Estimates for ideal, clean interfaces

Task: estimate the ML-estimated r2SCAN+rVV10 result for the rock-salt LiF(100)/cubic GaSb(100) interface.
Answer: interfacial work of separation 0.29 J m⁻²

Q: What does ML-estimated r2SCAN+rVV10 give for P4/nmm ZrSiSe(001) on Pnnm FeSe2(101) (remark: this method failed a lab check: work of separation)?
A: The interfacial work of separation is 0.31 J m⁻².

Task: estimate the ML-estimated r2SCAN+rVV10 result for Pnnm CrB4(001) on P21/m ZrSe3(001) (remark: this method failed a lab check: work of separation).
Answer: interfacial work of separation 1.04 J m⁻²

Task: estimate the ML-estimated r2SCAN+rVV10 result for the hexagonal ScB2(11-20)/Ruddlesden-Popper Ba2ZrS4(001) interface (remark: this method failed a lab check: work of separation).
Answer: interfacial work of separation 1.33 J m⁻²

Q: What does ML-estimated r2SCAN+rVV10 give for P42/n Zr3Si(100) on Fm-3m CaF2(110) (remark: this method failed a lab check: work of separation)?
A: The interfacial work of separation is 1.29 J m⁻².

Task: estimate the ML-estimated r2SCAN+rVV10 result for Nb(110) bonded to pseudobrookite-type Ta3N5(011) (remark: this method failed its lab check).
Answer: interfacial work of separation 2.76 J m⁻²

Task: estimate the ML-estimated r2SCAN+rVV10 result for the A15 Nb3Te(110)/hexagonal LiO(11-20) interface (remark: this method failed a lab check: work of separation).
Answer: interfacial work of separation 6.94 J m⁻²

Task: estimate the ML-estimated r2SCAN+rVV10 result for P41212 SiO2(101) on R-3m MgCN2(01-12).
Answer: interfacial work of separation 1.89 J m⁻²

Q: What does ML-estimated r2SCAN+rVV10 give for Pm-3m Sc3InN(100) on R-3m Bi2Te2S(0001) (remark: this method failed a lab check: work of separation)?
A: The interfacial work of separation is 1.76 J m⁻².

Task: estimate the ML-estimated r2SCAN+rVV10 result for Pm-3m Cu3Au(111) on P6/mmm ThIr5(11-21).
Answer: interfacial work of separation 3.68 J m⁻²

Q: What does ML-estimated r2SCAN+rVV10 give for the tetragonal CoGa3(001)/CsCl-type TbZn(111) interface?
A: The interfacial work of separation is 2.95 J m⁻².

Task: estimate the ML-estimated r2SCAN+rVV10 result for Pm-3m Sr3SnO(100) on I4/mmm OsAl2(001) (remark: this method failed a lab check: work of separation).
Answer: interfacial work of separation 1.7 J m⁻²

Task: estimate the ML-estimated r2SCAN+rVV10 result for the cubic LuS(100)/rhombohedral KErS2(10-11) interface (remark: this method failed a lab check: work of separation).
Answer: interfacial work of separation 0.8 J m⁻²

Task: estimate the ML-estimated r2SCAN+rVV10 result for the tetragonal MoO2(101)/hexagonal WC(10-10) interface.
Answer: interfacial work of separation 2.39 J m⁻²

Q: What does ML-estimated r2SCAN+rVV10 give for P4/mmm TaRu(110) on Pm-3m YZn(110)?
A: The interfacial work of separation is 3.38 J m⁻².

Q: What does ML-estimated r2SCAN+rVV10 give for the rutile RuO2(110)/bcc Li(100) interface?
A: The interfacial work of separation is 3.43 J m⁻².